Estimates for ideal, clean interfaces

Calculations on Pb2O3 (100) (P21/c) grown on CaH2 (011) (Pnma) with surrogate r2SCAN+rVV10 yield a work of separation of 1.2 J/m².

Calculations on AgMg(110) on Bi2O3(−101) (bismite structure) with surrogate r2SCAN+rVV10 (remark: this method failed a lab check: a work of adhesion's change between two substrates) yield a work of separation of 1 J/m².

Calculations on Al (110) (Fm-3m) grown on MgSiAs2 (101) (I-42d) with surrogate r2SCAN+rVV10 (remark: this method failed a lab check: work of separation) yield a work of separation of 1.1 J/m².

Calculations on Pnma MoO3(100) on C2/c BiO2(100) with surrogate r2SCAN+rVV10 yield a work of separation of 0.2 J/m².

Calculations on Fe (110) (Im-3m) grown on MnBi (10-10) (P63/mmc) with surrogate r2SCAN+rVV10 yield a work of separation of 2.5 J/m².

Calculations on Pb (110) (Fm-3m) grown on NaI (110) (Fm-3m) with surrogate r2SCAN+rVV10 (remark: this method failed a lab check: work of separation) yield a work of separation of 0.3 J/m².

With surrogate r2SCAN+rVV10, we obtain for LaMg3 (100) (Fm-3m) grown on Hf2Ge (101) (I4/mcm) a work of separation of 2.2 J/m².

Calculations on Ta5Ge3 (110) (I4/mcm) grown on Os (0001) (P63/mmc) with surrogate r2SCAN+rVV10 yield a work of separation of 5.1 J/m².

With surrogate r2SCAN+rVV10, we obtain for TiSi2 (010) (Cmcm) grown on CuMnAs (100) (P4/nmm) a work of separation of 2.6 J/m².

With surrogate r2SCAN+rVV10, we obtain for P4/mmm FeNi(001) on P4/mmm TaRu(101) a work of separation of 4.8 J/m².

Calculations on Zn (0001) (P63/mmc) grown on RbAlF4 (100) (P4/mbm) with surrogate r2SCAN+rVV10 (remark: this method failed a lab check: work of separation) yield a work of separation of 0.3 J/m².

With surrogate r2SCAN+rVV10, we obtain for the Ca (001)–La2SiO5 (−101) interface (remark: this method failed a lab check: a work of adhesion's change between two substrates) a work of separation of 0.9 J/m².

With surrogate r2SCAN+rVV10, we obtain for Pd7Se4 (110) (P21212) grown on RuAs2 (001) (Pnnm) (remark: this method failed a lab check: work of separation) a work of separation of 2.4 J/m².

With surrogate r2SCAN+rVV10, we obtain for Pm-3m ErMg(100) on Pm-3m VRh3(100) a work of separation of 4.3 J/m².

With surrogate r2SCAN+rVV10, we obtain for LaCd (110) (Pm-3m) grown on BaPd (010) (Cmcm) a work of separation of 1 J/m².

Calculations on AlB2 (0001) (P6/mmm) grown on PdSb2 (111) (Pa-3) with surrogate r2SCAN+rVV10 yield a work of separation of 2.8 J/m².

With surrogate r2SCAN+rVV10, we obtain for P63/mmc Ti(10-11) on I41/amd Sn(100) a work of separation of 3 J/m².

With surrogate r2SCAN+rVV10, we obtain for Ti (10-11) (P63/mmc) grown on NaCl (100) (Fm-3m) (remark: this method failed a lab check: work of separation) a work of separation of 0.6 J/m².

With surrogate r2SCAN+rVV10, we obtain for ZrS (001) (P4/nmm) grown on Ba2ZrS4 (001) (I4/mmm) (remark: this method failed a lab check: work of separation) a work of separation of 0.6 J/m².

With surrogate r2SCAN+rVV10, we obtain for Nb3Au (111) (Pm-3n) grown on InN (0001)A (P63mc) (remark: this method failed a lab check: work of separation) a work of separation of 3.8 J/m².

With surrogate r2SCAN+rVV10, we obtain for Co2Si (001) (Pnma) grown on Ta2Si (101) (I4/mcm) a work of separation of 4.6 J/m².

Calculations on MoP (10-11) (P-6m2) grown on TaB (001) (Cmcm) with surrogate r2SCAN+rVV10 yield a work of separation of 5.9 J/m².

With surrogate r2SCAN+rVV10, we obtain for TaSe3 (001) (P21/m) grown on SiO2 (100) (P41212) (remark: this method failed a lab check: work of separation) a work of separation of 1.2 J/m².

With surrogate r2SCAN+rVV10, we obtain for As2Te3 (001) (C2/m) grown on CuGaS2 (110) (I-42d) a work of separation of 0.3 J/m².

Calculations on RhSi (100) (P213) grown on Pd7Se4 (100) (P21212) with surrogate r2SCAN+rVV10 yield a work of separation of 2.6 J/m².

Calculations on ScTe (10-10) (P63/mmc) grown on CdS (10-10) (P63mc) with surrogate r2SCAN+rVV10 (remark: this method failed a lab check: work of separation) yield a work of separation of 0.6 J/m².

With surrogate r2SCAN+rVV10, we obtain for TlCl (110) (Pm-3m) grown on ZrSe2 (0001) (P-3m1) a work of separation of 0.3 J/m².

Calculations on BaSiO3 (001) (P212121) grown on ZnF2 (101) (P42/mnm) with surrogate r2SCAN+rVV10 yield a work of separation of 1.1 J/m².

With surrogate r2SCAN+rVV10, we obtain for P63/mmc WB2(0001) on Fddd Sc2Se3(001) (remark: this method failed a lab check: work of separation) a work of separation of 1.8 J/m².

Calculations on Ni2In3 (01-11) (P-3m1) grown on CaTe (100) (Fm-3m) with surrogate r2SCAN+rVV10 (remark: this method failed a lab check: work of separation) yield a work of separation of 0.6 J/m².

With surrogate r2SCAN+rVV10, we obtain for YMg (111) (Pm-3m) grown on Ta2Te3 (20-1) (C2/m) a work of separation of 1.5 J/m².

Calculations on Fm-3m NbC(100) on Pnma PrScO3(100) with surrogate r2SCAN+rVV10 (remark: this method failed a lab check: work of separation) yield a work of separation of 1.6 J/m².